Rough figures, taken from calculations and perturbed at random

## monoclinic ZrHfO4 [Pc], Al_Hf-F_O associate, atomically ordered alloy
approximate HSE06 results
transition level ε(0/-) measured from the VBM: 5.1 eV

## monoclinic HfO2 [P21/c], vacancy of Hf next to interstitial H
approximate HSE06 results
remark: the host may rearrange around v_Hf–H_i(0)
transition level ε(0/-) measured from the VBM: 1.71 eV

## 4H-SiC, B_Si-Mg_Si associate
approximate HSE06 results
remark: B_Si–Mg_Si can rearrange into a lower defect
transition level ε(+/0) measured from the VBM: 0.43 eV

## c-Si, C_Si-Na_i associate
approximate HSE06 results
remark: the host may rearrange around C_Si–Na_i(-1)
transition level ε(+/-) measured from the VBM: 1.18 eV

## w-AlN, Ca_Al-Zn_Al associate
approximate HSE06 results
association energy (energy cost of separating the pair) for neutral pair from neutral constituents: 0.48 eV

## monoclinic ZrO2 [P21/c], La on Zr's site next to N on O's site
approximate HSE06 results
association energy (energy cost of separating the pair) for La_Zr′ + N_O′ → (La_Zr–N_O)′′: -0.09 eV

## β-Ga2O3 [C2/m], interstitial Fe diffusion, charge state +3, unpaired electrons: 5
approximate HSE06 results
migration energy along [0 1 0]: 0.45 eV

## monoclinic ZnGaInO4 [P2/m], H_i-O_i associate, atomically ordered alloy
approximate HSE06 results
association energy (energy cost of separating the pair) for H_i• + O_i× → (H_i–O_i)•: 0.44 eV

## α-Al2O3 [R-3c], C_O-Hf_Al associate
approximate HSE06 results
remark: C_O–Hf_Al(-3) has rearranged away from the named sites; the host may rearrange around C_O–Hf_Al(-3)
transition level ε(-/3-) measured down from the CBM: 0.4 eV

## cubic GaAs, Be_Ga-Si_Ga associate
approximate HSE06 results
association energy (energy cost of separating the pair) for Fermi level at the conduction band minimum: 0.5 eV

## wurtzite GaN [P6_3mc], interstitial Pd diffusion, charge state +2, unpaired electrons: 2
approximate r2SCAN results
remark: If the spin changes on the way, to 0 unpaired electrons, the barrier in r2SCAN could be as low as 0.41 eV; If the spin changes on the way, to 0 unpaired electrons, the barrier in HSE06 could be as low as 0.44 eV
ΔEm for migration in the (0 0 1) plane: 0.49 eV

## bixbyite In2O3 [Ia-3], In-vacancy-assisted migration of In-site Hf, charge state -2
approximate r2SCAN results
Em (3D): 3.28 eV

## α-quartz SiO2 [P3_221], B_Si-Mg_Si associate
approximate HSE06 results
remark: the host may rearrange around B_Si–Mg_Si(+2); the host may rearrange around Mg_Si(+1); a lower state of Mg_Si(+1) may be missing
association energy (energy cost of separating the pair) for B_Si• + Mg_Si• → (B_Si–Mg_Si)••: 1.46 eV

## β-Si3N4 [P6_3/m], Al_Si-B_Si associate
approximate HSE06 results
association energy (energy cost of separating the pair) for Al_Si′ + B_Si× → (Al_Si–B_Si)′: 0.26 eV